Approximate values from a learned model (not calculations):

Formula, Space group, System, Method, Remark, Result
a-As51Se21Te28, -, -, ML-r2SCAN, a learned potential made the glass, static relative permittivity εr 17.8
Ti2SiN4, "Imma, no. 74", (110) surface plane, ML-r2SCAN, -, VBM depth below vacuum 5.38 eV
amorphous Al68As32 oxide, -, -, ML-HSE06, a learned potential made the glass, estimated Eg including tail states 4.87 eV
BaSrAgSb, F-43m, -, ML-r2SCAN+rVV10, -, formation energy -0.82 eV/atom
interface between MoSi2 and H-terminated diamond(110), -, -, ML-r2SCAN, -, energy per unit interface area 1.44 J/m^2
amorphous Si21Ge9Te70, -, -, ML-r2SCAN+D3, a learned potential made the glass, estimated gap without tail states 1.16 eV
Sr2SbRuSe5, "Cmc21, no. 36", -, ML-r2SCAN+rVV10, -, ωp 1.43 eV
"interface between ZrGa2 and Si(110), with segregated Au", -, -, ML-r2SCAN with HSE06 band edges, this method failed a lab check, ΦBn 0.44 eV
AlSiS3, R-3, "neutral S vacancy, S-rich", ML-r2SCAN+rVV10, -, defect formation enthalpy ΔHf 2.89 eV
V(110) on a ZnTiO3(0001) substrate, -, -, ML-r2SCAN+rVV10 with HSE06 band edges, -, ΦBn 0.71 eV
Ti3Ca deposited on HfSiO4, -, -, ML-r2SCAN, a learned potential made the glass, unrelaxed work of separation 2.61 J/m^2
Mo, -, dilute solid solution of selenium, ML-r2SCAN, -, solution energy relative to the elemental solute 1.50 eV
Mg3In4, I4/mmm, -, ML-r2SCAN+rVV10, -, estimated band-gap energy 0.00 eV
Li6TaNb6Zn2Rh, Amm2, -, ML-r2SCAN, -, B0 82 GPa
MnRhBi, P3m1, (11-20) surface, ML-r2SCAN, -, specific surface energy 0.90 J/m^2
CaPtAuCo2, "P4/nmm, no. 129", -, ML-r2SCAN, -, estimated band-gap energy 0.00 eV
BaCuBiAs, "P4/nmm, no. 129", -, ML-PBEsol + spin-orbit coupling, -, resistivity ρ at 300 K 36.1 μΩ-cm
YAcSO6, "P312, no. 149", Ac-on-Y antisite defect, ML-HSE06, further charges may be stable, trap level Et − Ev (+1/0) 0.75 eV
Ca7La7PSe16, "P4/mmm, no. 123", (111) surface plane, ML-r2SCAN, -, specific surface energy 0.57 J/m^2
Cs2AuTe2, Pmmn, -, ML-r2SCAN, -, electronic dielectric permittivity εel (r2SCAN meta-GGA) 6.22
interface between Re2P and AlAs(110), -, -, ML-r2SCAN, -, energy per unit interface area 1.58 J/m^2
MgCdAsCl, "P4mm, no. 99", -, ML-r2SCAN+rVV10, -, hole effective mass 0.59 mₑ
TaNb6Au, "Amm2, no. 38", (100) surface plane, ML-r2SCAN, -, electron work function 4.51 eV
Zr3Pd8Sc, "P1, no. 1", -, ML-r2SCAN, -, estimated band-gap energy 0.00 eV
CuGaSi2, "Cmmm, no. 65", (041) surface plane, ML-r2SCAN+rVV10, -, electron work function 4.62 eV
amorphous Ge27Sb8S4In61, -, -, ML-r2SCAN+rVV10, a learned potential made the glass, E_form 0.05 eV/atom
trigonal BeF2(10-10)/trigonal Te(10-10) interface, -, -, ML-r2SCAN+rVV10, this method failed a lab check, work of separation 0.27 J/m^2
BiMgCo3O8, "R-3m, no. 166", -, ML-r2SCAN+U, -, hole effective mass 3.7 mₑ
CaSnSiO5, "P32, no. 145", Si-on-Sn antisite defect, ML-r2SCAN with HSE06 band edges, further charges may be stable, trap level Et − Ev (+1/0) 1.39 eV
Na3Tl3As2S6, I-43m, -, ML-HSE06, -, formation energy -0.61 eV/atom
Ta5Ti2Fe, "Pbam, no. 55", -, ML-r2SCAN, -, formation energy 0.03 eV/atom
film of TiSi2(111) [Fddd] on triclinic In4Sn3O12(001), -, -, ML-r2SCAN+rVV10 with HSE06 band edges, this method failed a lab check, ΦBn -0.47 eV